According to ML-r2SCAN, the Hf2Ni/InP(001) metal-semiconductor junction has an interfacial energy σ of -0.59 J/m^2. According to ML-r2SCAN, Cs2RuIr3SiAs3 (space group P1) has a bulk modulus of 53 GPa. At the ML-r²SCAN+rVV10 with HSE06 band edges level, In on S's site in LaInS3 (space group Pnma) (remark: further charges may be stable) shows a (+/0) CTL above the VBM of 1.72 eV. At the ML-r²SCAN+rVV10 level, a-As3Ge18Se79 (remark: a learned potential made the glass) shows an E_form of -0.08 eV atom⁻¹. According to ML-r²SCAN+rVV10, R-3m As(0001) on P3221 SiO2(10-10) (remark: this method failed a lab check) has an interface separation energy of 0.86 J/m^2. According to ML-r²SCAN+rVV10, ZnSnP2(110) grown on Ho2O3(110) (remark: this method failed a lab check) has an interface separation energy of 1.20 J/m^2. At the ML-r2SCAN level, a-Mg0.63Al0.21Te0.16O1.265 (remark: a learned potential made the glass) shows an E_form of -2.66 eV atom⁻¹. At the ML-DD-r²SCANH with spin-orbit coupling level, UO2(NO3)2·6H2O (space group Cmc21) shows a predicted bandgap of 7.11 eV. At the ML-r²SCAN+rVV10 with HSE06 band edges level, Nb2O5(111) (B-type pentoxide type) covered by Be(0001) shows a φ_Bn of 0.46 eV. At the ML-r2SCAN level, Rh6Ag3Be8Sc4Ca3 (space group P-4m2) shows a shear modulus of 36.5 GPa. At the ML-GW (G0W0 from r²SCAN) level, half-Heusler SnPtHf shows a predicted bandgap of 1.34 eV. At the ML-r²SCAN+D4 level, V3Li2Si3Se10 (space group C2) shows a heat of formation of -0.87 eV atom⁻¹.